ML estimates for possibly hypothetical materials (not simulated directly).

formula, symmetry, system, method, remark, result
GeNbTe2, P6_3/mmc, -, ML-r²SCAN+rVV10, -, predicted band gap 0.00 eV
AgF8Mg3, C2/m, -, ML-DFT-HSE06, -, predicted band gap 2.54 eV
amorphous In48Sn23Zn15Ga14 oxide, -, -, ML-DFT-r2SCAN, a learned potential made the glass, DC dielectric constant 15.1
Pnma SrZrO3(010) on R-3m LiRhO2(10-14), -, -, ML-r²SCAN+rVV10 with HSE06 band edges, -, valence band offset of SrZrO3 with respect to LiRhO2 -1.56 eV
TlLa(CO3)2, C2/c, -, ML-DFT-r2SCAN, -, static dielectric constant 12.4
Al24Au8Ca3V4, I4/mmm, -, ML-DFT-r2SCAN, -, predicted band gap 0.00 eV
AlNbO4, P2/c, interstitial Nb, ML-DD-RSH-CAM, further charges may be stable, charge-state transition level (0/−) referenced to the VBM 4.87 eV
As2BaO8Pd, C2/c, at 300 K, ML-DFT-r2SCAN, -, lattice thermal conductivity κ_pure of isotopically pure material 2.23 W/m-K
La4N2S3, C2/c, N interstitial (N(i)), ML-DD-RSH-CAM, further charges may be stable, charge-state transition level (+/0) referenced to the VBM 1.67 eV
1L GeSe supported on Ag(110), -, -, ML-r²SCAN+rVV10 with HSE06 band edges, this method failed a lab check, Schottky barrier to the conduction band 0.74 eV
beta-C2O4Zn, -, Cl replacing O (ClO), ML-DFT-HSE06, further charges may be stable, charge-state transition level (+/0) referenced to the VBM 3.23 eV
MgInAlO4, P4122, -, ML-r²SCAN+rVV10, -, predicted band gap 3.47 eV
Al6O14Sr4, R3m, (10-10) slab, ML-DFT-r2SCAN, -, surface energy γ 1.36 J m⁻²
film of GeO2(110) [P4_2/mnm] on TaN(100) [Fm-3m], -, -, ML-r²SCAN+rVV10, this method failed a lab check, ideal work of separation 2.17 J m⁻²
AuHfLa2, P4/mmm, (100) slab, ML-DFT-r2SCAN, -, E_vac − EF 3.03 eV
NiO2, R-3m, at 300 K, ML-DFT-r2SCAN, -, lattice thermal conductivity κ_pure of isotopically pure material 211 W/m-K